These calculated values have been blurred a little, so none is exact

A nearest-neighbor Ga_Al–C_Al pair in alpha-alumina was studied in approximate HSE06 (remark: C_Al–Ga_Al(-4) has rearranged away from the named sites; the host may rearrange around C_Al–Ga_Al(-4); C_Al–Ga_Al(-4) may not be converged; C_Al–Ga_Al(-5) can rearrange into a lower defect; C_Al–Ga_Al(-5) has rearranged away from the named sites; the host may rearrange around C_Al–Ga_Al(-5); some electrons of C_Al–Ga_Al(-5) may be the host's own; C_Al–Ga_Al(-5) may not be converged), where its transition level above valence band (-4/-5) equals 8.36 eV.

A nearest-neighbor Sr_Hf–Ca_Hf pair in m-hafnium oxide was studied in approximate HSE06 (remark: the host may rearrange around Ca_Hf–Sr_Hf(0); the host may rearrange around Ca_Hf–Sr_Hf(-1)), where its transition level above valence band (0/-1) equals 0.75 eV.